Values estimated by a neural network for real and hypothetical materials (not simulated directly).

ML-r2SCAN meta-GGA predicts that Zn2AlAsO6 (C2/c) has a hole mass of 3.23 m_e. ML-r2SCAN+rVV10 gives bilayer FeOI (remark: this method failed a lab check) a work of separation of 0.258 J/m².